Surrogate-model predictions

ML-estimated r²SCAN+rVV10 run on B-terminated aluminium diboride-type ScB₂(11−21) covered by TiAl(101) (remark: this method has passed no lab check, and failed one on pairs that react) finished: work of separation = 4.28 J/m²
ML-estimated r²SCAN+rVV10 run on MgSe(100)/RbGeI₃(100) finished: work of separation = 0.25 J/m²
ML-estimated r²SCAN+rVV10 run on ScAl₃(111)/LaPt₂(111) finished: work of separation = 3.04 J/m²
ML-estimated r²SCAN+rVV10 run on Au(111)/Na₃Sb(0001) (remark: this method failed a lab check: work of separation) finished: work of separation = 1.05 J/m²
ML-estimated r²SCAN+rVV10 run on Fm-3m NiSi2(110) on P63/mmc Ti2GaC(0001) finished: work of separation = 4.38 J/m²
ML-estimated r²SCAN+rVV10 run on LiI(110)/RbDyO₂(10-14) finished: work of separation = 0.57 J/m²
ML-estimated r²SCAN+rVV10 run on HgCdTe₂(001) [zincblende (100)]/ThSe₂(100) finished: work of separation = 0.28 J/m²
ML-estimated r²SCAN+rVV10 run on CdP₂(100)/MgIn₂S₄(100) finished: work of separation = 0.75 J/m²
ML-estimated r²SCAN+rVV10 run on Pd(110)/TaNi₂(110) finished: work of separation = 4.7 J/m²
ML-estimated r²SCAN+rVV10 run on TiSi₂(001) (C54 type) covered by Tl(0001) (remark: this method has passed no lab check, and failed one on pairs that react) finished: work of separation = 1.25 J/m²
ML-estimated r²SCAN+rVV10 run on Ti₅Si₃(10-10)/MgIn₂S₄(100) (remark: this method failed a lab check: work of separation) finished: work of separation = 2.28 J/m²
ML-estimated r²SCAN+rVV10 run on Pnma TlAgTe(100) on R-3 MgTiO3(01-12) finished: work of separation = 0.49 J/m²
ML-estimated r²SCAN+rVV10 run on Ba₄As₂O(110)/GeSb₂Te₄(0001) finished: work of separation = 0.44 J/m²
ML-estimated r²SCAN+rVV10 run on P63/mmc Ru2B3(10-11) on P-3m1 Ta2C(10-10) finished: work of separation = 6.09 J/m²
ML-estimated r²SCAN+rVV10 run on CuAl2-type Mo₂B(101) covered by Cu₃Au(111) (remark: this method has passed no lab check, and failed one on pairs that react) finished: work of separation = 3.49 J/m²
ML-estimated r²SCAN+rVV10 run on Ho₂O₂Se(0001)/MnPS₃(001) finished: work of separation = 0.36 J/m²
ML-estimated r²SCAN+rVV10 run on orthorhombic perovskite-type LaGaO₃(100) covered by Co(0001) (remark: this method failed a lab check: a work of adhesion's change between two substrates) finished: work of separation = 1.6 J/m²
ML-estimated r²SCAN+rVV10 run on Ba₂PdF₆(100)/BaO₂(001) finished: work of separation = 0.64 J/m²
ML-estimated r²SCAN+rVV10 run on Yb(110)/TaN(11-20) [P-62m] finished: work of separation = 2.33 J/m²
ML-estimated r²SCAN+rVV10 run on Pm-3m Ti3InN(100) on Fdd2 Y3Ge5(001) finished: work of separation = 3.79 J/m²
ML-estimated r²SCAN+rVV10 run on Pna21 MgSiN2(100) on Pmn21 Ag3AsS4(110) finished: work of separation = 0.98 J/m²
ML-estimated r²SCAN+rVV10 run on P21/c MoO2(100) on P6422 TaSi2(0001) finished: work of separation = 2.23 J/m²
ML-estimated r²SCAN+rVV10 run on CrB₄(100)/orthorhombic BaTiO₃(100) (remark: this method failed a lab check: work of separation) finished: work of separation = 3.06 J/m²
ML-estimated r²SCAN+rVV10 run on I4/mmm TiAl3(101) on P-6m2 LiPd(0001) finished: work of separation = 3.67 J/m²
ML-estimated r²SCAN+rVV10 run on ZrGe₂(010)/PbI₂(0001) [4H polytype] (remark: this method failed a lab check: work of separation) finished: work of separation = 0.69 J/m²
ML-estimated r²SCAN+rVV10 run on C2 Ni5Ge3(110) on I41md NbAs(101) finished: work of separation = 2.87 J/m²
ML-estimated r²SCAN+rVV10 run on Fd-3m PrPt2(110) on P4/nmm SnO(001) (remark: this method failed a lab check: work of separation) finished: work of separation = 1.3 J/m²
ML-estimated r²SCAN+rVV10 run on TiTc(100)/GaAs(100) (remark: this method failed a lab check: work of separation) finished: work of separation = 3.35 J/m²
ML-estimated r²SCAN+rVV10 run on Pt(111)/IrGe₄(10-10) finished: work of separation = 3.35 J/m²
ML-estimated r²SCAN+rVV10 run on Ag(001) on CaMoO4(001) (scheelite structure) (remark: this method failed a lab check: a work of adhesion's change between two substrates) finished: work of separation = 0.54 J/m²
ML-estimated r²SCAN+rVV10 run on rock salt-type NaF(110) covered by Ti(0001) (remark: this method failed a lab check: a work of adhesion's change between two substrates) finished: work of separation = 1.41 J/m²
ML-estimated r²SCAN+rVV10 run on Pnma PtSi(101) on Fd-3m Ge(110) (remark: this method failed a lab check: work of separation) finished: work of separation = 2.05 J/m²